compound	symmetry	theory	remark	result
ordered CdTe$_{0.5}$S$_{0.5}$	P$\bar{4}$m2	ML-HSEsol	-	predicted least direct gap 1.37 eV
Np2 O2 S1	P$\bar{3}$m1	ML-r²SCAN shifted to the HSE06 gap	-	refractive index at 589 nm (along c) 3.11
Au$_{3}$Cu contact on InAs (110)	-	ML-r²SCAN with HSE06 band edges	this method failed a lab check	hole barrier 0.49 eV
Nb$_{2}$Ir$_{2}$PbGe (niobium iridium lead germanide)	Pm	ML-r2SCAN	-	predicted band gap with spin-orbit coupling 0.73 eV